Estimates only: a machine-learned model predicted what each named method would give, and no value below is a calculation or measurement. Some random noise has been added.

Using surrogate r2SCAN, we find that the relaxed interfacial work of separation for Sn(100) on B-ended ScB2(11-21) (aluminium diboride structure) with 9.5 atoms/nm² of Cr trapped beneath the film (remark: not checked against measurements) is 2.63 J/m².
Our surrogate r2SCAN estimate of the segregation energy (best interface site versus semiconductor bulk, negative values favour pile-up) for the Mo interstitial at the junction of FeCo2Si (Heusler type) and Si(110) (remark: an idealized interface) is about -2.7 eV.
For one Zr atom in place of a host Zn atom immediately neighbouring Au at an interstitial site in zinc-blende ZnSe, the surrogate HSE06 binding energy (cost of moving the two defects far apart, all species neutral) is about 1.8 eV.
This section concerns Ag(001) deposited over 6.1e14 Cl atoms per square centimetre on RuB2(110) (ruthenium diboride structure) (remark: this method has passed no lab check, and failed one on pairs that react), whose work of separation (relaxed separated slabs minus the joined interface, per unit area, with the impurity on its preferred side) in surrogate r2SCAN+rVV10 is 0.8 J/m².
Using surrogate HSE06, we find that the binding energy (separated minus paired, all defects neutral) for fluorite CeO2 with interstitial Sc sitting right next to an interstitial Co atom is about 0.6 eV.
For reference, the surrogate r2SCAN interfacial work of separation (both surfaces relaxed, impurity retained by the one that binds it more strongly) for Sc-ended ScB2(0001) (aluminium diboride structure) covered first with 3.9e14 Cr atoms per square centimetre and then with Cu(111) (remark: not checked against measurements) is 3.0 J/m².
Turning to wurtzite AlN with a vacancy on the N sublattice sitting right next to substitutional Ba on the Al site, the surrogate HSE06 pair stabilization energy (energy saved by combining two neutral defects into a neutral complex) amounts to about 6.3 eV.
We consider the Pd_i defect and one Sb atom in place of a host O atom on neighbouring sites in fluorite CeO2, for which the surrogate HSE06 defect-pair binding energy (all species neutral, positive for attraction) is about 3.7 eV.
The predicted pairwise binding energy for the nearest-neighbour configuration of one H atom in place of a host O atom and an interstitial S atom in hexagonal La2O3 (remark: all defects neutral), using surrogate HSE06, is about 3.1 eV.
We report the surrogate HSE06 neutral-pair binding energy (positive when the pair is more stable than its separate neutral parts) for polar orthorhombic HfO2 in which an empty O lattice site has captured the Na_i defect as 1.91 eV.
Our surrogate HSE06 estimate of the pair binding energy (neutral charge states, negative if unbound) for the nearest-neighbour pair of a single Cr atom replacing Ge and Be at a site normally held by Ge in SiGe, ordered as zinc blende (the real alloy is random) is 0.41 eV.
We consider SiC (P63mc) with the F_i defect sitting right next to an interstitial B atom, for which the surrogate HSE06 pair dissociation energy (energy needed to split the neutral pair into isolated neutral defects) is 3.36 eV.
Next is interstitial vanadium where V3Ge meets Si(001) (remark: an idealized interface), where surrogate r2SCAN puts the segregation energy (energy change on moving the dopant from inside the semiconductor to its most stable interface site) at -2.64 eV.
With surrogate HSE06, the pair stabilization energy (energy saved by combining two neutral defects into a neutral complex) for a vacant O site and one Mo atom in place of a host Hf atom side by side in HfO2 (P21/c) is about 3.0 eV.
Entry for cubic BN containing the Li-on-B substitution and Li at an interstitial site as nearest neighbours: surrogate HSE06 neutral binding energy (referenced to the two isolated neutral defects, positive if pairing is favoured) = 5.8 eV.
